Crystal  Space group  System  Functional  Remark  Result
BaAl₄O₇  Pmn2₁  Rh_Al defect, under the most favorable growth conditions for the defect  ML-r²SCAN with HSE06 band edges  further charges may be stable  formation energy with Fermi level in mid gap 2.04 eV
BaSr₂O₃  Immm  Oᵢ defect, under the most favorable growth conditions for the defect  ML-r²SCAN with HSE06 band edges  further charges may be stable  formation energy with Fermi level in mid gap 1.09 eV
K₃TlS₃  C2/m  V_S defect, under the most favorable growth conditions for the defect  ML-r²SCAN+rVV10 with HSE06 band edges  further charges may be stable  formation energy with Fermi level in mid gap 0.82 eV
Sn₂S₃ (ditin trisulfide)  R3̄  Sbᵢ defect  an ML model of the study of a defect (r²SCAN+rVV10, against HSE06's band edges, with one trapped carrier's self-interaction removed)  further charges may be stable  defect's formation energy in mid-gap, under the growth that favours it 1.08 eV
Na₂HfSi₂O₇  P1̄  Rh_Na defect, under the most favorable growth conditions for the defect  ML-r²SCAN with HSE06 band edges  further charges may be stable  formation energy with Fermi level in mid gap 2.11 eV
MgZn₂Te₃  Cc  Csᵢ defect  an ML model of the study of a defect (r²SCAN+rVV10, against HSE06's band edges)  further charges may be stable  defect's formation energy in mid-gap, under the growth that favours it 2.75 eV
LaSbTe₃S  P1̄  V_S defect, under the most favorable growth conditions for the defect  ML-r²SCAN+rVV10 with HSE06 band edges  further charges may be stable  formation energy with Fermi level in mid gap 1.15 eV
Mg₃ZnO₄  P4̄3m  Al_Mg defect, under the most favorable growth conditions for the defect  ML-r²SCAN with HSE06 band edges  further charges may be stable  formation energy with Fermi level in mid gap -1.05 eV